Surrogate-model predictions

Task: estimate the ML-predicted r2SCAN+rVV10 result for a film of trigonal BaMg2Sb2(0001) on rhombohedral Bi2Se3(0001).
Answer: work of separation 0.4 J/m²

Q: What does ML-predicted r2SCAN+rVV10 give for a film of rhombohedral NaRhO2(0001) on orthorhombic Ge2ON2(110)?
A: The work of separation is 1.39 J/m².

Q: What does ML-predicted r2SCAN+rVV10 give for a film of trigonal CaMg2Sb2(0001) on orthorhombic AgCuS(001)?
A: The work of separation is 1.14 J/m².

Q: What does ML-predicted r2SCAN+rVV10 give for Cmcm Pd3S(110) on P63/mmc Hf(10-11)?
A: The work of separation is 4.63 J/m².

Task: estimate the ML-predicted r2SCAN+rVV10 result for R-3c Cr2O3(01-12) on P42/mnm MgTa2O6(101).
Answer: work of separation 1.48 J/m²

Q: What does ML-predicted r2SCAN+rVV10 give for a film of cubic TiC(100) on cubic CsAu(110) (remark: this method failed a lab check: work of separation)?
A: The work of separation is 0.67 J/m².

Q: What does ML-predicted r2SCAN+rVV10 give for I-42m Ag2BaGeS4(001) on Pnma Sr3SiO(010)?
A: The work of separation is 1.54 J/m².

Task: estimate the ML-predicted r2SCAN+rVV10 result for a film of hexagonal Pt2Si3(10-10) on cubic GaAs(110) (remark: this method failed a lab check: work of separation).
Answer: work of separation 1.11 J/m²

Q: What does ML-predicted r2SCAN+rVV10 give for a film of orthorhombic MoP2(111) on cubic Ca(110)?
A: The work of separation is 2.08 J/m².

Q: What does ML-predicted r2SCAN+rVV10 give for a film of cubic BAs(100) on trigonal BiPO4(10-10)?
A: The work of separation is 1.42 J/m².

Q: What does ML-predicted r2SCAN+rVV10 give for a film of tetragonal PdHg(101) on β-TeO3(10-11) (remark: this method failed a lab check: work of separation)?
A: The work of separation is 1.56 J/m².

Task: estimate the ML-predicted r2SCAN+rVV10 result for a film of hexagonal Ru2B3(10-12) on hexagonal PdTe(10-11).
Answer: work of separation 2.48 J/m²